ML-r²SCAN predicts that Cr2Sr2Ba (space group P4/mbm, tetragonal) has a spin polarization at E_F of -3 %. ML-r²SCAN predicts that CrCo2MgC (space group P4/mmm) has a spin polarization at E_F of -27 %.